The V$_{\mathrm{O}}^{×}$ defect in Ba$_2$Ta$_3$O$_9$ [P$\bar{3}$m1] (O-rich) was studied in ML-r2SCAN meta-GGA, where its defect formation energy equals 6.7 eV.

A neutral O vacancy in PdGeRuO6 [P42nm] (O-rich) was studied in ML-r2SCAN meta-GGA, where its defect formation energy equals 2.5 eV.

A neutral Cr vacancy in Cr2Pt8P [P4/mmm] (Cr-rich) was studied in ML-r2SCAN meta-GGA, where its defect formation energy equals 1.9 eV.

Within ML-r2SCAN meta-GGA, the V$_{\mathrm{Bi}}^{×}$ defect in anti-ThCr2Si2-type Gd$_2$BiO$_2$ (Bi-rich) is found to have a defect formation energy of 1.2 eV.

Within ML-r2SCAN meta-GGA, a neutral Zn vacancy in CsTl3Zn2B4O10 [P-1] (Zn-rich) is found to have a defect formation energy of 5.3 eV.

Within ML-r2SCAN meta-GGA, the V$_{\mathrm{As}}^{×}$ defect in arsenic tritelluride (As$_2$Te$_3$) [R$\bar{3}$c] (As-rich) is found to have a defect formation energy of 0.5 eV.

The V$_{\mathrm{O}}^{×}$ defect in LiCa$_3$SbO$_6$ [C2/c] (O-rich) was studied in ML-r2SCAN meta-GGA, where its defect formation energy equals 4.3 eV.

A neutral S vacancy in Tl4SeS3 [P-1] (S-rich) was studied in ML-r2SCAN meta-GGA, where its defect formation energy equals 0.9 eV.